Values estimated by a neural network for materials that may not exist (not calculations).

crystal; symmetry; system; method; remark; result
TiCuBi; Pmma; (111) surface plane; ML-RPBE; -; H adsorption energy (RPBE) -0.40 eV
Zr2MnMo3; P63/mmc; (10-13) surface; ML-r2SCAN; -; surface energy per unit area 2.56 J/m²
K3Cs4Cl9; R-3m; -; ML-r2SCAN+rVV10; -; predicted bandgap 3.48 eV
rock salt-type SrO(001)–TiAl(101) interface; -; -; ML-r2SCAN+rVV10 with HSE06 band edges; -; Schottky barrier Φ_n 1.02 eV
K2LiInCl6; Fm-3m; -; ML-r2SCAN; -; predicted bandgap 3.72 eV
FeRh5Te; P4/mmm; -; ML-r2SCAN; -; bulk modulus 197 GPa
Pm-3m NdCd(100) on Fd-3m La2Hf2O7(110); -; -; ML-r2SCAN+rVV10 with HSE06 band edges; "this method failed a lab check; 4f levels left out"; Schottky barrier Φ_n 1.24 eV
AgHgSBr; Pmma; Ag vacancy diffusion, ion charge: 1, path: the easiest; ML-HSE06 on a learned potential's paths; -; diffusion barrier 0.20 eV
RbP7; Pbcm; (100) surface plane, from the bulk band edges; ML-HSE06; -; valence band maximum below the vacuum level 4.82 eV
Mg13Ni4VO18; C2; -; ML-HSE06; -; ion-clamped dielectric constant 3.49
amorphous Sn78Al15Ga7 oxide; -; -; ML-r2SCAN+rVV10; a learned potential made the glass; material density 6.16 g/cc
Li9Tl4V3Cd2Te16; P-4n2; -; ML-HSE06; -; predicted bandgap 1.33 eV